Calculated results with some random noise added

Q: What does approximate HSE06 give for the nearest-neighbour pair of Sn on the Hf sublattice and S at a site normally held by O in monoclinic HfO2 (P21/c) (remark: S_O–Sn_Hf(+8) has rearranged away from the named sites; the host may rearrange around S_O–Sn_Hf(+8); S_O–Sn_Hf(+8) may not be converged; the host may rearrange around S_O–Sn_Hf(+6); S_O–Sn_Hf(+6) may not be converged; a level of S_O–Sn_Hf may be missing)?
A: The transition level above valence band (+8/+6) is 0.1 eV.

Q: What does approximate HSE06 give for substitutional C on the Al sublattice paired with Ti replacing an Al atom in α-Al2O3 (R-3c) (remark: C_Al–Ti_Al(0) has rearranged away from the named sites)?
A: The +2/0 charge-state transition energy above the VBM is 4.29 eV.